Estimated by a model fitted to DFT

ML-HSE06 hybrid DFT run on sinoite (Si₂N₂O), S_N–C_N center (remark: shallow levels aren't counted) finished: (0/2−) level relative to the valence band maximum = 5.62 eV
surrogate HSE06 hybrid DFT run on monoclinic HfO₂ (space group P2₁/c), P_Hf–F_O center (remark: shallow levels aren't counted) finished: (2−/4−) level relative to the valence band maximum = 5.36 eV
ML-estimated HSE06 hybrid DFT run on zinc-blende InP (space group F-43m), Ag on In's site next to Ca on In's site (remark: shallow levels aren't counted) finished: (2−/3−) level relative to the valence band maximum = 0.97 eV
ML-HSE06 hybrid DFT run on rutile TiO2 (space group P42/mnm), Nb on Ti's site next to interstitial C (remark: shallow levels aren't counted) finished: (5+/3+) level relative to the valence band maximum = 2.18 eV
ML-predicted HSE06 hybrid DFT run on sapphire (Al₂O₃), Si_Al–S_O center (remark: shallow levels aren't counted) finished: (3+/+) level relative to the valence band maximum = 1.15 eV
ML-estimated HSE06 hybrid DFT run on Si, Na_Si–Br_Si center (remark: shallow levels aren't counted) finished: (2+/+) level relative to the valence band maximum = 0.56 eV
ML-estimated HSE06 hybrid DFT run on m-ZrO₂, Ca_Zr–Ba_Zr center (remark: shallow levels aren't counted) finished: (0/2−) level relative to the valence band maximum = 1.53 eV
surrogate HSE06 hybrid DFT run on GaN, Oᵢ–As_Ga center (remark: shallow levels aren't counted) finished: (2+/0) level relative to the valence band maximum = 1.55 eV